ML estimates for known or invented materials

## P-3m1 HfS2(0001) on P63/mmc Sc2O2S(0001)
ML-r2SCAN+rVV10 with HSE06 band edges results
conduction band offset of HfS2 with respect to Sc2O2S: -2.39 eV

## BiSe2(100)/Ba2TiSi2O8(100) heterojunction
ML-r2SCAN+rVV10 with HSE06 band edges results
conduction band offset of BiSe2 with respect to Ba2TiSi2O8: -1.62 eV

## Pm-3m SrZrO3(100) on I4/mmm Sr2TiO4(001)
ML-r2SCAN+rVV10 with HSE06 band edges results
conduction band offset of SrZrO3 with respect to Sr2TiO4: 1.40 eV

## Cu2ZnGeS4(001)/Cu3VSe4(110) heterojunction
ML-r2SCAN+rVV10 with HSE06 band edges results
conduction band offset of Cu2ZnGeS4 with respect to Cu3VSe4: -0.20 eV

## LiI(110)/SrO(100) heterojunction
ML-r2SCAN+rVV10 with HSE06 band edges results
conduction band offset of LiI with respect to SrO: 0.30 eV

## F-43m InAs(111)A on P4/nmm LaCuOS(102), fit 2
ML-r2SCAN+rVV10 with HSE06 band edges results
conduction band offset of InAs with respect to LaCuOS: -1.99 eV

## AlN(10-10)/CsPbCl3(110) heterojunction
ML-r2SCAN+rVV10 with HSE06 band edges results
conduction band offset of AlN with respect to CsPbCl3: 2.55 eV

## Fm-3m HgF2(110) on I4/mmm SnF4(001), fit 2
ML-r2SCAN+rVV10 with HSE06 band edges results
conduction band offset of HgF2 with respect to SnF4: 0.84 eV

## RbHoO2(10-11)/AgAlTe2(110) heterojunction
ML-r2SCAN+rVV10 with HSE06 band edges results
remark: 4f levels left out
conduction band offset of RbHoO2 with respect to AgAlTe2: 1.57 eV

## Ga2AsP(100) [zincblende (110)]/MgSiAs2(100) heterojunction
ML-r2SCAN+rVV10 with HSE06 band edges results
conduction band offset of Ga2AsP with respect to MgSiAs2: 0.18 eV

## Fm-3m Li2Se(111) on Fm-3m Mg2Sn(111)
ML-r2SCAN+rVV10 with HSE06 band edges results
conduction band offset of Li2Se with respect to Mg2Sn: 0.80 eV

## P42/mnm SnO2(100) on P42/mnm SnO2(110), fit 4
ML-r2SCAN+rVV10 with HSE06 band edges results
conduction band offset of the film with respect to the substrate: -0.04 eV